Values estimated by a neural network (not calculations)

Mg-Ru-Ag compound MgRuAg₄ (I4/mcm), Mg_Ag–Ag_Mg double antisite, charge: 0; ML-DFT (r2SCAN); swap energy ΔE_swap for two nearby atoms 0.31 eV